Estimates, from a fitted model

The room-temperature ML-estimated conductivity effective mass of electrons in TbSBr is 1.2 m₀. Cd1.15In1.7Ti0.015Sn0.135O4 shows an ML-estimated electron effective mass of around 0.17 m_e.